Estimated by a model fitted to DFT

4H-SiC, Nb_Si-V_Si complex / ML-HSE06 (remark: shallow levels aren't counted) / -1/-2 charge-state transition energy above the VBM 2.24 eV
beta-Ga2O3 (C2/m), Mo atom occupying a Ga site beside an I_O substitution / ML-estimated HSE06 (remark: shallow levels aren't counted) / ε(+6/+5) − E_V 0.04 eV
HfZrO4 (Pc), complex of an Al_Hf substitution and a tungsten atom occupying a hafnium site, an ordered alloy / ML-HSE06 (remark: shallow levels aren't counted) / transition level above valence band (+3/+2) 0.27 eV